Estimates, from a fitted model

compound | ML-estimated Debye temperature [K]
BaCa₂Se₂O: 270
LaP₂Ir₂: 300
SrCu₁₃: 320
CaZnO2 (Fm-3m): 520
ordered Ga₀.₅In₁.₅S₃: 250
Be₁₃Nd: 900
BaZnAsCl: 260
In₂BaTe₄: 150
MnIrBi3: 110
ZrW₁.₆Te₀.₄O₈: 330
SrCu₂As₀.₆P₁.₄: 300
Li0.8Ni0.2: 300
Ge₄Ir₄Yb₃: 220
RbSb₂Se₃: 160
Pt₀.₉₉Rh₀.₀₁As₂: 370
Bi₀.₁₃Zn₀.₈₇: 210
Nb4Pd0.2Si0.96Ge0.04Sb2: 330
BaAsGa: 240
HgNbS₂: 190
BaCr₂Sb₂: 220
CaCu2Sb2: 230
Yb₂PdGe₃: 230
B₂MgMnO₆: 730
GaBa: 180
Ba₀.₄₂Sn₄.₃₇Sb₇.₆₃O₄: 210
Gd₀.₃Pr₀.₇GaO₃: 470
CaZn₂S₂O: 350
Mn₃FeSnTeO₁₂: 580
KRuO₃: 330
WO2.63F0.37: 360
InMo₆O₈: 370
Fe2.84Hg0.08Ge1.02Te2: 220